Estimates for ideal, clean interfaces

Crystal  Functional  Remark  Work of separation [J/m2]
P3121 AlPO4 (10-10) covered by P63/mmc BaNiO3 (10-10)  ML-r2SCAN+rVV10  -  0.4
P-4m2 AlInP2 (001) [zincblende (100)] covered by R-3m PtCoO2 (0001)  ML-r2SCAN+rVV10  this method failed a lab check: work of separation  3.5
Fm-3m PtIn2 (111) covered by Pnma TiB (101)  ML-r2SCAN+rVV10  -  2.9
Fm-3m LaBi (100) covered by I4/mcm Ta2B (101)  ML-r2SCAN+rVV10  -  2.1
P-3m1 SrMg2Bi2 (0001) covered by Im-3m W (110)  ML-r2SCAN+rVV10  this method failed a lab check: work of separation  1.9
I4/mmm Gd2BiO2 (103) covered by Pnma TiB (001)  ML-r2SCAN+rVV10  -  2.8
P4/mmm NbRu(110) on Pnma GeS(100)  ML-r2SCAN+rVV10  this method failed a lab check: work of separation  2.3
Pn-3m SiC2N4 (111) covered by Pmmn RuB2 (100)  ML-r2SCAN+rVV10  this method failed a lab check: work of separation  1.5
Fm-3m KI (110) covered by R3m Sb2TeSe2 (0001)  ML-r2SCAN+rVV10  -  0.2
Pm-3m CuAu3 (111) covered by R32 Ni3S2 (10-11)  ML-r2SCAN+rVV10  -  1.4
I41/amd WB (001) covered by Cmcm SrSn (001)  ML-r2SCAN+rVV10  -  1.8
C2/c BiO2 (100) covered by Pm-3m VIr3 (100)  ML-r2SCAN+rVV10  this method failed a lab check: work of separation  3.9
P63/mmc Ti2GaN (0001) covered by P-62m TaN (10-10)  ML-r2SCAN+rVV10  -  6.1
Pm-3m NdCd (111) covered by Im-3m W (110)  ML-r2SCAN+rVV10  -  3.2
P42/mnm CoGa3 (001) covered by Im-3m V (110)  ML-r2SCAN+rVV10  -  4
Pm-3m YZn(111) on Fd-3m ZnGa2O4(100)  ML-r2SCAN+rVV10  this method failed a lab check: work of separation  3.3
P63/mmc C (0001) covered by Pm-3m NbIr3 (110)  ML-r2SCAN+rVV10  -  1
Pnma SrSnO3 (001) covered by Fm-3m NaBr (110)  ML-r2SCAN+rVV10  -  1
Fdd2 Sr3As4 (010) covered by Pm-3m MgAu (110)  ML-r2SCAN+rVV10  this method failed a lab check: work of separation  0.9
F-43m ZnTe (110) covered by R32 Ni3Se2 (10-11)  ML-r2SCAN+rVV10  this method failed a lab check: work of separation  0.6
Pm-3m LiTl(111) on Fm-3m Ag(111)  ML-r2SCAN+rVV10  -  1.5
Pm-3m NdCd (100) covered by I41md NbP (101)  ML-r2SCAN+rVV10  -  3.3
Rh (111) on Ti-terminated Ti5Si3 (10−11)  ML-r2SCAN+rVV10  this method has passed no lab check, and failed one on pairs that react  5.2
Fm-3m NaH (100) covered by Fm-3m Au (110)  ML-r2SCAN+rVV10  this method failed a lab check: work of separation  1.1